Surrogate-model predictions

zinc-blende ZnS (F-43m), interstitial N next to interstitial vanadium (V, which isn't a vacancy)
functional: surrogate HSE06
E_b ((Nᵢ-vanadiumᵢ)⁰ from Nᵢ⁻¹ + vanadiumᵢ⁺¹, positive means attraction): 1.48 eV

diamond-cubic Ge (Fd-3m), phosphorus at a substitutional site complexed with interstitial vanadium
functional: ML-estimated HSE06
pair binding energy (> 0 is attractive) for neutral defects: 0.45 eV

quartz (SiO2) (P3221), complex of a carbon atom at an interstitial site and interstitial potassium
functional: surrogate HSE06
energy released by the reaction C_i(+2) + K_i(+1) → C_i–K_i(+3): -1.31 eV

zinc-blende InP (F-43m), B occupying one In site next to C at a site normally held by P
functional: ML-estimated HSE06
energy gain upon B_In(0) + C_P(-1) + 3 h⁺ → B_In–C_P(+2): -0.1 eV

cubic diamond (carbon), pair made of an interstitial vanadium atom and a substitutional Te atom
functional: estimated DFT-HSE06
binding energy Eb (positive if bound) for neutral pair from neutral constituents: 2.84 eV

monoclinic ZrO2, single F interstitial directly beside the W_Zr substitutional defect
functional: surrogate HSE06
charge-conserving binding energy for W_Zr(+1) + F_i(-1) → W_Zr–F_i(0): 0.4 eV

MgO (Fm-3m), Fe-on-Mg substitution paired with Zr on the Mg sublattice at nearest-neighbour distance
functional: ML-predicted HSE06
binding energy for all-neutral constituents: 0.67 eV

zinc-blende GaAs (F-43m), Cd_Ga-Zn_Ga complex
functional: ML-HSE06
binding energy (positive if they attract) (Cd_Ga(-1) + Zn_Ga(-1) → Cd_Ga–Zn_Ga(-2)): -0.3 eV